Approximate values from a learned model (not simulated directly).

Task: estimate the ML-DFT-r2SCAN result for trigonal Pd2YSrS2 (No. 164).
Answer: imaginary dielectric function ε2 (interband only) at 3 eV 6.26

Q: What does ML-DFT-r2SCAN give for cubic Se2CuSi (No. 216)?
A: The imaginary dielectric function ε2 (interband only) at 3 eV is 4.25.

Task: estimate the ML-DFT-r2SCAN result for orthorhombic Cu2BrSSe2 (No. 36).
Answer: imaginary dielectric function ε2 (interband only) at 3 eV 4.74

Task: estimate the ML-DFT-r2SCAN result for SrScPd2Al (I-4m2).
Answer: imaginary dielectric function ε2 (interband only) at 3 eV 8.4

Q: What does ML-DFT-r2SCAN give for InNi4Zn (F-43m)?
A: The imaginary dielectric function ε2 (interband only) at 3 eV is 8.8.

Q: What does ML-DFT-r2SCAN give for YNi2Al (P4/mmm)?
A: The imaginary dielectric function ε2 (interband only) at 3 eV is 10.2.

Task: estimate the ML-DFT-r2SCAN result for trigonal Pd5NiMg6 (No. 164).
Answer: imaginary dielectric function ε2 (interband only) at 3 eV 6.67

Q: What does ML-DFT-r2SCAN give for cubic W3Ge (No. 223)?
A: The imaginary dielectric function ε2 (interband only) at 3 eV is 23.5.

Task: estimate the ML-DFT-r2SCAN result for hexagonal Rh2Mg4AsSi (No. 187).
Answer: imaginary dielectric function ε2 (interband only) at 3 eV 9.2

Task: estimate the ML-DFT-r2SCAN result for hexagonal Ni6RhCo (No. 187).
Answer: imaginary dielectric function ε2 (interband only) at 3 eV 12.7

Q: What does ML-DFT-r2SCAN give for hexagonal Zn2RhPd8 (No. 174)?
A: The imaginary dielectric function ε2 (interband only) at 3 eV is 11.2.

Q: What does ML-DFT-r2SCAN give for triclinic Pt3Sn9Ag2Zn9Y3 (No. 1)?
A: The imaginary dielectric function ε2 (interband only) at 3 eV is 16.6.